Formula, Symmetry, Theory, Mean linear thermal expansion at 300 K by r2SCAN [10⁻⁶/K]
ScTaGaC, P-6m2, "ML-r2SCAN, quasi-harmonic to first order", 7